| compound | space group | functional | longitudinal piezoelectric e constant maximised over direction [C/m²] |
|---|---|---|---|
| Sr4La2Co2Au2O13 | I4mm | ML-r²SCAN+U and HSE06 | 0.98 |